Machine-learning estimates, not calculations

monoclinic HfO2, Sc at a Hf site paired with interstitial Ni
functional: estimated HSE06
remark: shallow levels aren't counted
ε(-2/-3) − E_V: 5.68 eV

α-Al2O3 (R-3c), Ga replacing an O atom next to an extra, interstitial Cu atom
functional: ML-predicted HSE06
remark: shallow levels aren't counted
transition level above valence band (+1/0): 3.82 eV